Estimates, from a fitted model

Columns: ML-estimated bulk modulus [gigapascals]; ML-estimated thermal conductivity [W/(m K)]
ONb4, 210 21.6
copper nitride (CuN), 89 14.0
Pnma SmLaO3, 136 2.13
BaTa2O6, 133 2.54
rhodium iron carbide (Rh2FeC), 236 17.4
Hf2Zr2Rb6Se3O20, 77 1.94
intermetallic InZr2Pd, 115 14.3
Ti0.62V0.38, 118 13.4
NiRuMnCd, 140 14.7
CrMoO8Pb2, 60 1.28
palladium tungsten nitride (Pd2W3N), 346 18.7
FeSrO2Br, 57 2.75
Fe3Er2O12Si3, 139 2.71
Re3O, 352 26.6
KRu4Sb12, 94 2.36
Li2CdSi, 44.8 2.45